Properties predicted by machine learning for materials that may not exist (not calculations).

Compound; Symmetry; Theory; Predicted Eg [eV]
trigonal Ba3 Ge4 Si2; P31m; ML-r2SCAN meta-GGA; 0.0